Q: What does ML-r2SCAN with HSE06's shift give for In₂₇Sn₃S₇₀ glass (remark: a learned potential made the glass; this method failed a lab check)?
A: The predicted Tauc-plot optical bandgap is 1.8 eV.

Q: What does ML-HSE06, on the structure from r2SCAN give for Mg2HfTiN4 (Pc)?
A: The optical dielectric constant ε∞ calculated with HSE06 is 6.0.

Q: What does ML-r2SCAN+rVV10 give for the (11-20) surface of Al2HfS4 (P3m1)?
A: The E_surf is 1.1 J m-2.

Task: estimate the ML-r²SCAN result for magnesium in tantalum at 700 K.
Answer: grain-boundary segregation free energy ΔG_seg -0.6 eV

Q: What does ML-r²SCAN give for Bi3Ta on amorphous SiO2 (remark: a learned potential made the glass; this method failed a lab check)?
A: The effective work function (EWF) is 4.1 eV.

Q: What does ML-HSE give for interstitial Si in Lu2Si4O11 (C2/c) (remark: further charges may be stable)?
A: The (-1/0) charge transition level above the VBM is 5.2 eV.

Q: What does ML-r2SCAN, from the Fermi surface give for GaCuPtRh2 (P63/mmc)?
A: The mean plasma frequency is 4.6 eV.

Task: estimate the ML-r²SCAN result for amorphous Sc52Al29Si19 oxide (remark: a learned potential made the glass).
Answer: E_form -3.4 eV atom⁻¹

Task: estimate the ML-r2SCAN+rVV10 result for Sr₇Be₅As₇P (P2₁/c, monoclinic).
Answer: compression modulus 55 GPa

Q: What does an ML model of the study of adsorption in HSE06 (starting from r2SCAN's structures) give for the (101) Ti₃TaRh₂ surface (P4/mmm, tetragonal)?
A: The OH adsorption energy (HSE06) is -2.1 eV.

Q: What does ML-r2SCAN+rVV10 give for the (100) Sr₄P₂Te surface (Pnma, orthorhombic)?
A: The E_surf is 0.7 J m-2.

Q: What does ML-r²SCAN give for CuMgP4O12 (C2/c)?
A: The predicted band gap Eg is 1.5 eV.

Task: estimate the ML-r²SCAN result for Cu₂MgCaSe₄ (P4₁, tetragonal).
Answer: direction-averaged coefficient of linear thermal expansion (CLTE) at room temperature 15 ppm/°C

Q: What does ML-r²SCAN give for CsMgF₃ (P4/mbm, tetragonal)?
A: The static dielectric constant is 7.

Q: What does ML-r2SCAN+rVV10 give for the (010) CaGd₂Te₄ surface (C2/m, monoclinic) (from the bulk band edges)?
A: The ionization energy is 5.1 eV.

Task: estimate the ML-r2SCAN with HSE06's shift result for Zr₅₀As₇Se₄₃ glass (remark: a learned potential made the glass; this method failed a lab check).
Answer: predicted Tauc-plot optical bandgap 2.5 eV